Calculated results with some random noise added

formula, space group, case, functional, result
4H-SiC, No. 186, (V_C–Ti_Si) defect complex, approximate HSE06 hybrid DFT, binding energy for (Ti_Si-V_C)¹⁻ formed from Ti_Si⁰ + V_C¹⁻ (positive = bound) 2.43 eV
monoclinic HfO2, No. 14, (N_O–Ba_Hf) defect complex, approximate HSE06 hybrid DFT, binding energy for (Ba_Hf-N_O)³⁻ formed from Ba_Hf²⁻ + N_O¹⁻ (positive = bound) -0.89 eV
α-quartz SiO2, -, (S_O–P_Si) defect complex, approximate HSE06 hybrid DFT, binding energy for neutral defects (positive = bound) 1.18 eV
GaN, -, (O_N–Ge_Ga) defect complex, approximate HSE06 hybrid DFT, binding energy for (Ge_Ga-O_N)²⁺ formed from Ge_Ga¹⁺ + O_N¹⁺ (positive = bound) -0.9 eV